formula & symmetry & method & estimated band gap volume deformation potential [eV] \\
\hline
ReH11C6Br3N3O5 & R3m & ML-r2SCAN+rVV10 & 0.5 \\
tetragonal chromium trioxide & P4/nmm & ML-r2SCAN & 0.5 \\
triclinic Bi$_{2}$MnCrO$_{6}$ & P1 & ML-r2SCAN+U & 2.1 \\
C9H13ClBiO2Cr & P-1 & ML-r2SCAN+rVV10 & 0.5 \\
rhombohedral MnSn(AlO$_{3}$)$_{2}$ & R$\bar{3}$ & ML-r2SCAN+U & 0.3 \\
CaZrSn2O8 & P-3m1 & ML-r2SCAN & -1.7 \\
C14H6Ag2W2NiO10 & P-1 & ML-r2SCAN+rVV10 & 1.9 \\
monoclinic RaHfGe$_{2}$O$_{7}$ & C2 & ML-r2SCAN & -5.2 \\